# Predictions of a model fitted to DFT for possibly hypothetical materials (not first-principles results)

Task: estimate the ML-HSE result for TiNBr [Pmmn].
Answer: estimated bandgap energy 1.27 eV

Task: estimate the ML-HSE result for triclinic nickel(II) metavanadate.
Answer: estimated bandgap energy 3.25 eV

Q: What does ML-HSE give for BaSc4S6 [Cmcm]?
A: The estimated bandgap energy is 0.00 eV.

Task: estimate the ML-HSE result for GaO3 [P2/c].
Answer: estimated bandgap energy 3.68 eV

Task: estimate the ML-HSE result for Be3Si2SnN6 [Pmma].
Answer: estimated bandgap energy 4.13 eV

Q: What does ML-HSE give for Zn7H21C16S7I7O4 [P2_1/c]?
A: The estimated bandgap energy is 3.99 eV.

Q: What does ML-HSE give for GeTeSe [I41/a]?
A: The estimated bandgap energy is 1.46 eV.

Q: What does ML-HSE give for P4H6N4O [P2_1/c]?
A: The estimated bandgap energy is 5.59 eV.

Task: estimate the ML-HSE result for cubic Rb2KInF6.
Answer: estimated bandgap energy 7.60 eV

Q: What does ML-HSE give for Al2Ga2O5F2 [Pmmn]?
A: The estimated bandgap energy is 5.83 eV.

Task: estimate the ML-HSE06 with spin-orbit coupling result for Ca3Mg3P2N2 [Cmce].
Answer: estimated bandgap energy 2.16 eV

Q: What does ML-HSE give for BiScGeO5 [P-1]?
A: The estimated bandgap energy is 4.58 eV.